Surrogate-model predictions for possibly hypothetical materials (not first-principles results)

the rhombohedral NaLuS2 (0001)/tetragonal LaOCl (001) interface, coincidence cell 2 was studied in ML-r2SCAN+rVV10 with HSE06 band edges, where its valence band lineup (NaLuS2 measured from LaOCl) equals 4.09 eV.